Estimates, from a fitted model

For each compound: ML-estimated volume per atom V₀ [Å³ per atom]; ML-estimated Debye temperature [K]; ML-estimated formation enthalpy per atom [eV/atom]
DyZnMo<sub>2</sub>S<sub>8</sub> 22.4, 272, -1.0
Cd(BiSe<sub>2</sub>)<sub>2</sub> 27.9, 171, -0.41
Li5Sb2AsC6O2 16.05, 280, -0.40
Ba<sub>10</sub>OF<sub>7</sub> 29.8, 160, -2.7
NaH<sub>2</sub>AsO<sub>4</sub> 11.74, 342, -1.5
Ho<sub>3</sub>In<sub>2</sub>Ni<sub>6</sub> 16.83, 281, -0.49
Gd0.96Tm0.04Co4B 12.65, 397, -0.31
LaAsSe 25.3, 278, -1.7
V<sub>4</sub>Na<sub>2</sub>O<sub>11</sub> (No. 12) 12.39, 415, -2.4
FeRu(BS<sub>3</sub>)<sub>2</sub> 16.63, 358, -0.56
O<sub>14</sub>Si<sub>3</sub>Sr<sub>4</sub>Ti<sub>2</sub> 13.28, 503, -3.4
LuH2SNO7 11.53, 309, -1.7
GdLiSb<sub>3</sub> 25.5, 212, -0.72
TlCd<sub>2</sub>As<sub>3</sub>Se<sub>7</sub> 26.4, 170, -0.32
RbGd<sub>10</sub>Br<sub>18</sub>C<sub>4</sub> (No. 2) 28.9, 163, -1.8
K2Sr3S4O12 15.93, 320, -2.3